Surrogate-model predictions for known or invented materials.

Calculations on Fr2TlRhF6 [Fm-3m] with ML-r²SCAN yield an electron band mass of 1.78 m0.

Calculations on Li₂O(111) with an IrO₂(101) overlayer with ML-r2SCAN+rVV10 (remark: this method failed a lab check) yield a separation work of 1.27 J/m^2.

Calculations on a (021)-oriented Ga₃Pt₄La₂ surface [Cmce] with ML-r²SCAN yield a vacuum work function of 3.47 eV.

Calculations on AlTi₄N₃(0001) on LaSb₅O₁₂(101̄1) with ML-r2SCAN+rVV10 with HSE06 band edges (remark: this method failed a lab check) yield a φBn of 0.93 eV.

With ML-r2SCAN+U, we obtain for BaZn2(AsO4)2 [R-3] a modulus of rigidity of 37.6 GPa.

Calculations on Sn₉Ca₂Ba₄O₂₄ [C2/m] with ML-r²SCAN (remark: without LO-TO splitting) yield a top zone-centre optical mode of 696 cm-1.

Calculations on NbRh₃(111) on OsSb₂(110), fit 3 with ML-r2SCAN+rVV10 with HSE06 band edges (remark: this method failed a lab check) yield a φBn of 0.07 eV.

With ML-r2SCAN+rVV10, we obtain for a (001)-oriented Mn₂BaO₂ surface [I4/mmm] an E_surf of 0.93 J/m^2.

With ML-r2SCAN with HSE06's shift, we obtain for amorphous Sn₃₀.₉Mg₈.₇O₃₉.₈N₂₀.₅ (remark: a learned potential made the glass; this method failed a lab check) a predicted band gap energy by the Tauc method of 2.09 eV.

Calculations on P3121 AlPO4(0001) on R-3m KSmS2(10-14) with ML-r2SCAN+rVV10 with HSE06 band edges (remark: 4f levels left out) yield a valence-band edge of AlPO₄ above that of KSmS₂ of -2.78 eV.

Calculations on TlBi2Ga2O6(AsO4) [P21] with ML-r²SCAN yield a bulk modulus of 71 GPa.

With ML-r2SCAN+U, we obtain for YMnO₅B [Pmmn] a bulk modulus of 172 GPa.

Calculations on MoSi [Pnma] with ML-r²SCAN yield a bulk modulus of 222 GPa.

Calculations on a N-for-S substitution (N_S) in Pb₂P₂S₆ [P2₁/c] with ML-HSE (remark: further charges may be stable) yield a (0/1−) defect level above the top of the valence band of 0.47 eV.

With ML-HSE, we obtain for SnIn₂₄Si₂₃O₇₂ [P312] a predicted electronic band gap of 3.52 eV.

Calculations on the Co(P) alloy at 500 K with ML-r²SCAN yield a free energy of solute segregation to grain boundaries of -0.89 eV.